Values estimated by a neural network for real and hypothetical materials

In(101) on ThO2(110) (fluorite structure) by ML-r2SCAN+rVV10 with HSE06 band edges → Ec − EF at the interface 2.46 eV
TiN (001) bonded to polar orthorhombic hafnia-type HfO2 (100) by ML-r2SCAN+rVV10 with HSE06 band edges → Ec − EF at the interface 1.58 eV
In (101) bonded to diamond-type C (001) by ML-r2SCAN+rVV10 with HSE06 band edges → Ec − EF at the interface 4.39 eV
Fe (110) bonded to Sr-terminated SrZrO3 (101) by ML-r2SCAN+rVV10 with HSE06 band edges → Ec − EF at the interface 1.34 eV
W (110) bonded to polar orthorhombic hafnia-type ZrO2 (100) by ML-r2SCAN+rVV10 with HSE06 band edges → Ec − EF at the interface 1.47 eV
Ga(010) on SnO2(101) (rutile structure) by ML-r2SCAN+rVV10 with HSE06 band edges → Ec − EF at the interface -0.28 eV
Ni (001) bonded to CaTiO3 (001) by ML-r2SCAN+rVV10 with HSE06 band edges → Ec − EF at the interface 0.29 eV
Al(001) on Ca-ended CaZrO3(010) (orthorhombic perovskite structure) by ML-r2SCAN+rVV10 with HSE06 band edges → Ec − EF at the interface 0.98 eV
CuZn (110) bonded to rutile-type TiO2 (100) by ML-r2SCAN+rVV10 with HSE06 band edges → Ec − EF at the interface 0.29 eV
Al (111) bonded to MgGa2O4 (001) by ML-r2SCAN+rVV10 with HSE06 band edges → Ec − EF at the interface 0.73 eV
CuZn (110) bonded to LiAlO2 (100) by ML-r2SCAN+rVV10 with HSE06 band edges → Ec − EF at the interface 2.64 eV
Ti (0001) bonded to Ta2O5 (110) by ML-r2SCAN+rVV10 with HSE06 band edges → Ec − EF at the interface 0.58 eV
Pb(111) on B2O3(01−11) (trigonal boria structure) by ML-r2SCAN+rVV10 with HSE06 band edges → Ec − EF at the interface 2.64 eV
Sn (100) bonded to BeAl2O4 (101) by ML-r2SCAN+rVV10 with HSE06 band edges → Ec − EF at the interface 4.57 eV
Ru (0001) bonded to ZrO2-terminated BaZrO3 (001) by ML-r2SCAN+rVV10 with HSE06 band edges → Ec − EF at the interface 1.79 eV
Bi(0001) on YAlO3(100) (orthorhombic perovskite structure) by ML-r2SCAN+rVV10 with HSE06 band edges → Ec − EF at the interface 3.62 eV